ordered Zr<sub>0.5</sub>Ti<sub>1.5</sub>Al<sub>3</sub>ZnCoNi (No. 119)
functional: ML-r²SCAN
formation energy: -0.51 eV/atom

La<sub>2</sub>Ag<sub>2</sub>Pt (No. 38)
functional: ML-r²SCAN
formation energy: -0.64 eV/atom